Machine-learning estimates, not calculations

germanium, nearest-neighbor pair of a lithium atom at an interstitial site and tellurium at a germanium site
functional: surrogate HSE06
neutral binding energy: 0.06 eV

monoclinic HfO2, complex of niobium substituting for hafnium and substitutional zirconium on the hafnium sublattice
functional: surrogate HSE06
binding energy at E_F = mid-gap: 0 eV

α-quartz SiO2, first-neighbour pair formed by one Mg atom in place of a host Si atom and the Zn_Si substitutional defect
functional: estimated HSE06
binding energy (Fermi level at the conduction band's bottom): -2.71 eV

β-Ga2O3, single As atom replacing O adjacent to substitutional Al on the Ga site
functional: estimated HSE06
defect-pair binding energy for Al_Ga(0) + As_O(+3) → Al_Ga–As_O(+3): 0.06 eV

3C-SiC, O_Si-Te_C complex
functional: surrogate HSE06
binding energy of the neutral pair: 2.56 eV

monoclinic ZrO2, nearest-neighbour pair of P on the O sublattice and a single W atom replacing Zr
functional: surrogate HSE06
energy gain upon P_O(+5) + W_Zr(+2) → P_O–W_Zr(+7): -1.21 eV

HfZrO4 [Pc], Ag substituting for Hf with Br on the O sublattice as its nearest neighbour, an ordered alloy
functional: ML-HSE06
binding energy (positive if they attract) (between neutral defects): 5.9 eV

Si2N2O [Cmc21], first-neighbour pair formed by Te on the O sublattice and a vacancy on the Si sublattice
functional: surrogate HSE06
association energy for Te_O(0) + v_Si(-4) → Te_O–v_Si(-4): 2.28 eV

wurtzite AlN [P63mc], Cl replacing a N atom beside Be in place of one Al atom
functional: ML-predicted HSE06
energy lowering upon pairing, Be_Al(-1) + Cl_N(0) → Be_Al–Cl_N(-1): 1.17 eV

wurtzite GaN, Na interstitial beside Al in place of one Ga atom
functional: ML-estimated HSE06
Fermi-level-dependent binding energy at the valence band's top: 0 eV

α-Al2O3 [R-3c], Li at an Al site paired with interstitial O
functional: surrogate HSE06
pair binding energy (Li_Al(+1) + O_i(+1) → Li_Al–O_i(+2)): 1.48 eV

diamond cubic Si, Te_Si-Zr_Si complex
functional: surrogate HSE06
neutral-state association energy: 0.64 eV